Surrogate-model predictions

bulk 2H-tungsten(IV) sulfide, beryllium diffusing interstitially, +2 charge state / ML-HSE / migration barrier: 0.6 eV
zinc monoxide, oxygen-vacancy-assisted migration of oxygen-site silicon, neutral / ML-estimated r²SCAN / migration barrier: 2.14 eV
gallium monophosphide, phosphorus-vacancy-assisted migration of phosphorus-site fluorine, +3 charge state / surrogate r²SCAN / migration barrier: 2.46 eV
CaF2 (space group Fm-3m), Br migration by the interstitial mechanism, fluorite-type, charge +1 / ML-r²SCAN / migration barrier: 1.3 eV
anatase titanium(IV) oxide, titanium-vacancy-assisted migration of titanium-site yttrium, -5 charge state / ML-estimated HSE / migration barrier: 2.34 eV